Machine-learning estimates, not calculations

At the surrogate r2SCAN+rVV10 level, Ti2GaC(0001)/Li2Te(111) (remark: this method failed a lab check: work of separation) shows a work of separation of 1.29 J/m².
According to surrogate r2SCAN+rVV10, Ti3AlN(110)/cubic GeTe(110) (remark: this method failed a lab check: work of separation) has a work of separation of 3.4 J/m².
At the surrogate r2SCAN+rVV10 level, TaC(100)/Ca4As2O(001) (remark: this method failed a lab check: work of separation) shows a work of separation of 0.85 J/m².
At the surrogate r2SCAN+rVV10 level, Ta(110)/trigonal Si3N4(10-10) (remark: this method failed a lab check: work of separation) shows a work of separation of 3.99 J/m².
At the surrogate r2SCAN+rVV10 level, P-3m1 Ti2O(01-11) on P63/mmc Zr2InN(0001) shows a work of separation of 3.35 J/m².
According to surrogate r2SCAN+rVV10, I4/mmm BaO2(001) on Pnma CaMnO3(010) has a work of separation of 1.76 J/m².
At the surrogate r2SCAN+rVV10 level, Fd-3m Ge(110) on P63/mmc LaSeF(10-10) shows a work of separation of 0.53 J/m².
According to surrogate r2SCAN+rVV10, MgAu(110)/Ag2GeS3(100) (remark: this method failed a lab check: work of separation) has a work of separation of 0.94 J/m².
According to surrogate r2SCAN+rVV10, PdTe2(0001)/V3Sb(111) has a work of separation of 2.91 J/m².
At the surrogate r2SCAN+rVV10 level, IrGe(101)/ThCl4(001) (remark: this method failed a lab check: work of separation) shows a work of separation of 0.53 J/m².
According to surrogate r2SCAN+rVV10, P21/m TaSe3(001) on P4/mcc NbTe4(100) has a work of separation of 0.33 J/m².
At the surrogate r2SCAN+rVV10 level, BaF2(111) with a Pt(111) overlayer (remark: this method failed a lab check: a work of adhesion's change between two substrates) shows a work of separation of 0.63 J/m².